ML-HSE06 + SOC gives In0.4375Al0.5625As/CdS on In0.019Ga0.981As(110) (remark: this method failed a lab check) a conduction-band offset (CdS minus In0.4375Al0.5625As) of -0.69 eV.

ML-r2SCAN+rVV10 with HSE06 band edges predicts that Si on P's site in GeP2 (Pbam) (remark: further charges may be stable) has a (0/-1) acceptor level above the valence band of 0.73 eV.

ML-r2SCAN+rVV10 predicts that C6H5N2Cl (R3) has a me* of 5.1 m_e.

ML-DFT (r2SCAN) predicts that the (21-30) surface plane of Sc3Zr (P6_3/mmc) has a work function φ of 3.24 eV.

ML-DFT (r2SCAN) gives diamond(001) with a Ca2N overlayer an interfacial energy σ of 3.58 J m-2.

ML-DFT (r2SCAN) gives the (010) surface plane of TlAuSe (Cmcm) an IP of 4.38 eV.

an ML model of a dielectric-dependent hybrid + SOC gives β-Al1.5In0.25Ga0.25O3/β-Al0.5In0.25Ga1.25O3 on a (001) β-Ga2O3 substrate (remark: this method failed a lab check) a conduction-band offset (β-Al0.5In0.25Ga1.25O3 minus β-Al1.5In0.25Ga0.25O3) of -0.67 eV.

ML-DFT (r2SCAN) gives the (110) surface plane of Ba6MgSi2 (Immm) a work function φ of 2.31 eV.

ML-DFT (r2SCAN) gives Sr2CaCu3O6 (P4/mmm) a heat of formation of -1.92 eV/atom.

ML-DFT (r2SCAN) gives (HfO₂)₀.₅₁₈(SrO)₀.₂₈(MgO)₀.₁₆₆(Al₂O₃)₀.₀₃₆ glass (remark: a learned potential made the glass) a static relative permittivity εr of 15.0.

ML-r2SCAN+rVV10 predicts that RuSF2 (C2/m) has an incompressibility of 50.3 GPa.

ML-r2SCAN with hybrid band edges gives the interface between amorphous In0.7Er0.3O1.5 and GaN (remark: a learned potential made the glass; this method failed a lab check; 4f levels left out) an electron tunneling barrier of -1.06 eV.